A fitted model's guesses for real and hypothetical materials (not calculations).

When a-(ZrO₂)₀.₆₃₈(HfO₂)₀.₂₈₁(Al₂O₃)₀.₀₈₁ is calculated with ML-r2SCAN with HSE06's shift (remark: a learned potential made the glass; this method failed a lab check), the predicted optical band gap (Tauc) is 5.21 eV. When a-In₇P₁₇Te₂₀Se₅₆ is calculated with ML-r2SCAN with HSE06's shift (remark: a learned potential made the glass; this method failed a lab check), the predicted optical band gap (Tauc) is 1.11 eV.